Estimates, from a fitted model

Columns: ML-estimated band gap [electronvolts]; ML-estimated bulk modulus [GPa]; ML-estimated volume per atom [Å^3]; ML-estimated Debye temperature θ_D [kelvin]; ML-estimated heat conductivity [W/mK]
Zn0.75Mn0.25Eu2O6: 2.00, 126, 12.90, 340, 2.99
La6CoTe2Mo3O25: 2.35, 106, 13.57, 370, 1.77
PdSmRbO3: 1.68, 88, 16.02, 340, 2.74
ordered AgGaSe1.5S0.5: 2.00, 54, 23.5, 210, 0.65
Ti3Li2Se7: 0.27, 48.6, 20.7, 250, 0.91
Cs2Ge3Sb2S10: 2.52, 18.9, 27.7, 190, 0.74
Cu0.56Ag0.44InTe2: 0.91, 38.4, 31.0, 180, 1.85
Tm4Ti(SeO)4: 0.27, 82, 18.43, 270, 1.68
GaAs0.82Bi0.18 (#216): 0.53, 72, 24.0, 290, 6.5
Sn1.9Bi0.1S3: 1.11, 31.2, 23.6, 220, 1.06
Ga0.9Al0.1Se: 2.16, 34.0, 24.3, 210, 8.5
SnZr0.54Ti0.46Se3: 0.76, 32.2, 25.0, 190, 0.78
Zr3Te2S7Cl10: 2.25, 18.0, 26.6, 190, 1.13
Ir0.05Ru0.95O2: 0.58, 279, 10.42, 560, 29.1
MgGd2S4: 3.13, 70, 24.1, 270, 2.25
GeS0.18Se0.82: 1.24, 37.3, 22.4, 230, 1.34
Ca3Ta2Cd0.96Co0.04O9: 4.00, 150, 12.66, 440, 2.01
La0.7Y0.3NiSb: 0.28, 83, 22.5, 270, 4.34
CsSb3GeO7 (#33): 3.43, 32.8, 18.29, 240, 1.23
Ga0.3B0.7AgS2: 3.09, 74, 18.07, 270, 0.60
Sn0.82Co0.18O2 (#136): 3.07, 208, 11.37, 540, 19.8
Hg2Ga2S5: 2.53, 43.2, 22.8, 200, 1.18
Hg2NCl (#33): 2.15, 42.5, 22.3, 140, 1.12
Ag2BeSiSe4: 2.77, 62, 21.9, 220, 0.52